Formula & Symmetry & Functional & Remark & Result \\
\hline
a-In$_{12}$Ge$_9$Te$_{79}$ & - & ML-r2SCAN with HSE06's shift & a learned potential made the glass; this method failed a lab check & estimated Tauc gap 0.63 eV \\
orthorhombic TbSiGe(010) surface & Cmcm & ML-r2SCAN & - & work function 4.73 eV \\
Fe(110) bonded to orthorhombic perovskite-structured LaScO$_3$(001) & - & ML-r2SCAN+rVV10 with HSE06 band edges & - & electron barrier 1.89 eV \\
amorphous Ge42Al10Se48 & - & an ML model of a learned potential & - & density 4.49 g/cm³ \\
SiSe$_2$(100) deposited on CuAlSe$_2$(101) & - & ML-r2SCAN+rVV10 & this method failed a lab check & work of separation 0.17 J/m² \\
tetragonal MgBeGe$_2$As$_4$ & I$\bar{4}$ & ML-GW (G₀W₀@r2SCAN) & - & estimated band gap 1.51 eV \\
monoclinic NaAl$_3$Zn$_6$Ga$_2$Pd(001) surface & Cm & ML-PBEsol & - & work function 3.39 eV \\
TiN(001) bonded to rock salt-structured VC(110) & - & ML-r2SCAN+rVV10 & this method failed a lab check & work of separation 3.04 J/m² \\
SrF$_2$(111)/RbPrSe$_2$(10$\bar{1}$4) heterojunction & - & ML-r2SCAN+rVV10 with HSE06 band edges & 4f levels left out & valence offset (film less substrate) -4.84 eV \\
trigonal Ba$_{16}$Ti$_4$Al$_2$Zn$_3$Hg$_{12}$ & P$\bar{3}$c1 & ML-r2SCAN & - & bulk modulus 26.1 GPa \\
Ca15O14 & R-3m & ML-optB86b-vdW & - & formation energy -3.01 eV per atom \\
Li$_3$As(0001) deposited on hexagonal MoTe$_2$(0001) & - & ML-r2SCAN+rVV10 & this method failed a lab check & work of separation 0.39 J/m² \\